Surrogate-model predictions

Compound & Functional & Remark & Work per unit area to separate the interface into two free surfaces [J m⁻²] \\
\hline
copper(I) iodide (110) [F$\bar{4}$3m]/LaOS(110) [Cmce] & surrogate r²SCAN+rVV10 & - & 0.65 \\
Ni$_{3}$Sn$_{4}$(100) [C2/m]/Co$_{2}$MnAl(100) [Fm$\bar{3}$m] & surrogate r²SCAN+rVV10 & - & 3.57 \\
indium germanate (010) [C2/m]/rubidium bromide (100) [Fm$\bar{3}$m] & surrogate r²SCAN+rVV10 & - & 0.68 \\
Pm-3m KMgF3(100) on F-43m TmNiSb(100) & surrogate r²SCAN+rVV10 & - & 0.74 \\
Pa-3 MgSe2(110) on P-3m1 ZrS2(0001) & surrogate r²SCAN+rVV10 & - & 0.23 \\
Fd-3m Ti2C(100) on F-43m HfPdSn(100) & surrogate r²SCAN+rVV10 & this method failed a lab check: work of separation & 3.03 \\
AuSn(10$\bar{1}$1) [P6$_{3}$/mmc]/indium monoselenide (0001) [R3m] & surrogate r²SCAN+rVV10 & this method failed a lab check: work of separation & 0.41 \\
TiRe(111) [Pm$\bar{3}$m]/B$_{13}$C$_{2}$(0001) [R$\bar{3}$m] & surrogate r²SCAN+rVV10 & - & 5.89 \\
Cmcm TiSi2(010) on Pnma ZrGe(001) & surrogate r²SCAN+rVV10 & - & 2.73 \\
P6/mmm ScB2(10-11) on P63/mmc Mg(0001) & surrogate r²SCAN+rVV10 & - & 1.95 \\
FeCo(110) [Pm$\bar{3}$m]/tin monosulfide (100) [Pnma] & surrogate r²SCAN+rVV10 & this method failed a lab check: work of separation & 1.69 \\
tantalum diboride (0001) [P6/mmm]/Cu$_{2}$CdSiTe$_{4}$(103) [I$\bar{4}$2m] & surrogate r²SCAN+rVV10 & this method failed a lab check: work of separation & 2.76 \\